orthorhombic AlBiOs (Fdd2), (133) face by ML-r²SCAN => E_vac − EF 4.30 eV
C13P18Ba8 (P-1) by ML-r2SCAN+rVV10 => effective hole mass 1.67 mₑ
BaHfWO6 (P312) by ML-HSE06 => predicted bandgap 4.81 eV
hexagonal Ga₂Zn₂La₃Ge₄ (P6̄m2), (112̄2) face by ML-r²SCAN => surface formation energy 0.88 J/m²
monoclinic CoZn₆Mn₂YbO₁₀ (P2₁/m) by ML-r2SCAN+U => B0 152 GPa
Si₀.₀₈As₀.₀₅Sb₀.₈₇ glass by ML-r2SCAN+rVV10 (remark: a learned potential made the glass) => ρ 5.75 g/cm^3
potassium lead sulfate (R-3m), terbium atom occupying a lead lattice site, in the growth that favours it most by ML-r2SCAN with HSE06 band edges (remark: further charges may be stable) => defect formation enthalpy with the Fermi energy at midgap 0.88 eV
rhombohedral Ag₄Ta₃Hf₆C₆ (R3̄m), (101̄4) face by ML-r²SCAN => E_vac − EF 3.73 eV
LaAl₀.₅In₀.₅O₃/KTaO₃ heterojunction grown on SrTiO₃(001) by an ML model of a dielectric-dependent hybrid + spin-orbit coupling (remark: this method failed a lab check) => VBO (LaAl₀.₅In₀.₅O₃ relative to KTaO₃) 0.08 eV
orthorhombic AgBi₃N (Imma), (010) face by ML-r²SCAN => surface formation energy 0.27 J/m²
P42/mnm RuO2(100) on P-3m1 PtS2(0001) by ML-r2SCAN+rVV10 (remark: this method failed a lab check) => ideal work of separation 0.37 J/m²
cubic BaS₂O₇ (Pa3̄) by ML-HSE06 => predicted bandgap 7.40 eV
Li2ZnSiO4 (Pc) by ML-r2SCAN, without spin-orbit coupling, over all directions => effective mass of electrons 0.50 mₑ
hexagonal Ti (P6₃/mmc), Nb as a dilute alloying solute by ML-r²SCAN => enthalpy of dissolution of the solute from its elemental form 0.39 eV
R-3 ZnGeO3(0001) on P4/mbm Ta3B2(100) by ML-r2SCAN+rVV10 (remark: this method failed a lab check) => ideal work of separation 3.01 J/m²
Pd(Re) alloy at 550 K by ML-r²SCAN => ΔG_seg (bulk → GB) -0.18 eV
rhombohedral WMgN₂ (R3m) by ML-HSE06 with spin-orbit coupling where it matters, over all directions => effective mass of electrons 0.52 mₑ
rhombohedral V₂PbTl₂O₈ (R3̄m) by ML-r²SCAN => effective mass of electrons 2.56 mₑ
amorphous Ge51S18Te13Se18 by ML-r2SCAN+rVV10 (remark: a learned potential made the glass) => ΔE_form -0.07 eV atom⁻¹
bilayer La2GeI2 (group 166) by ML-r2SCAN+rVV10 (remark: this method failed a lab check) => W_sep 0.197 J/m²
SiTe₂(0001)/Dy₂O₃(110) Schottky contact by ML-r2SCAN+rVV10 with HSE06 band edges (remark: this method failed a lab check; 4f levels left out) => ΦBn 3.96 eV
CuSi2 (P-3m1), (10-12) surface by ML-r²SCAN => E_vac − EF 4.61 eV
trigonal La₂O₃ (P3̄m1), (101̄1) face, from the bulk band edges by ML-HSE06 => ionization energy 6.02 eV
Al₀.₅₉Zr₀.₂₃K₀.₁₁B₀.₀₇O₁.₅₀₅ glass by ML-r2SCAN+rVV10 (remark: a learned potential made the glass) => ΔE_form -3.22 eV atom⁻¹